W on AlGaAs2(110) by ML-r2SCAN => interfacial energy 1.95 J m-2